Output of a DFT surrogate for materials that may not exist (not simulated directly):

[ML-DFT (r2SCAN)] RhY2Si (No. 11): ΔHf = -0.88 eV/atom
[ML-DFT (r2SCAN)] ZrCu3Al2 (P6/mmm): ΔHf = -0.31 eV/atom
[ML-DFT (r2SCAN)] Cu2Mn6Sr2As7P3 (No. 51): ΔHf = -0.57 eV/atom
[ML-hybrid DFT (HSE06)] ScCoCa3O6 (No. 167): ΔHf = -2.83 eV/atom